Throughout this document, values are a machine-learned model's estimates of what the named functional would produce, not calculations or measurements. Some random noise has been added.

The predicted binding energy Eb for neutral pair from neutral constituents (energy cost of separating the pair) for interstitial hafnium paired with a fluorine-on-oxygen substitution (Hf_i–F_O) in anatase TiO2, using ML-estimated HSE06 hybrid DFT, is -0.43 eV.
With exchange and correlation described by ML-estimated HSE06 hybrid DFT, the total binding energy for a cluster of four In substituted next to a vacancy in diamond-cubic Ge (Fd-3m) (remark: all defects neutral) is about 3.87 eV.
Using ML-estimated r2SCAN meta-GGA, we find that the interfacial segregation energy (energy at the preferred interface site, taking the semiconductor interior as zero) for a single titanium interstitial sitting between the Sc2Pt film and the Si(110) surface (remark: an idealized interface) is -1.5 eV.
For Ba on Ge's site next to interstitial Cr in diamond-cubic Ge (Fd-3m), the binding energy Eb for neutral defects (positive = bound) at the ML-estimated HSE06 hybrid DFT level of theory is 2.1 eV.
Within ML-estimated HSE06 hybrid DFT, the total binding energy for a single Sn2Si2V defect in diamond-cubic germanium (Fd-3m) (remark: all defects neutral) comes to 0.9 eV.
The ML-estimated HSE06 hybrid DFT prediction for the interstitial binding energy (relative to the existing neutral cluster and a distant neutral interstitial, positive if bound) of a vacancy decorated with three S on adjacent substitutional sites in diamond-cubic Ge (Fd-3m) with interstitial copper attached is 2.5 eV.
In the ML-estimated HSE06 hybrid DFT description of the Ca-H pair (Ca_{W}–H_{Se}) in 2H-WSe2, the pairing energy (neutral defects, > 0 is attractive) is 1.4 eV.
For Rh(111) bonded to Li2CO3(001) with oxygen at an areal density of 9.7 nm^-2 in between (remark: this method failed a lab check: a work of adhesion's change between two substrates), the film-substrate work of separation (including relaxation, with the impurity remaining on the surface where it is more stable) expected from ML-estimated r²SCAN+rVV10 is 0.3 J/m^2.
What does ML-estimated r2SCAN meta-GGA give for the energy of segregation (dopant at the optimal interface site minus dopant in the semiconductor) of sulfur occupying one Si site at the interface of Si(001) with an overlayer of La5Si3 (remark: an idealized interface)? -4.53 eV.
Q: What is the ML-estimated HSE06 hybrid DFT defect-pair binding energy for the first-neighbour pair formed by the Nb_W substitutional defect and the antimony-on-W substitution in ML WS2 (remark: all defects neutral)? A: about 0.86 eV.
The ML-estimated r2SCAN meta-GGA functional places the interface segregation energy (lowest-energy interface site minus semiconductor bulk site) for the Ti_i defect located at the Si(001)/TaS2 (relaxed from COD 9007815) boundary (remark: an idealized interface) at -3.3 eV.
Q: What is the ML-estimated HSE06 hybrid DFT E_bind (neutral pair from neutral constituents, positive = bound) for the (Mo_Si + Co_Si) complex in Si (elemental silicon)? A: 1.26 eV.
If you need the pairing energy (positive = bound) for neutral defects for a silver–vacancy defect pair (AgIn–VIn) in CuAu-type As<sub>2</sub>GaIn (ordered alloy), ML-estimated HSE06 hybrid DFT gives 0.23 eV.
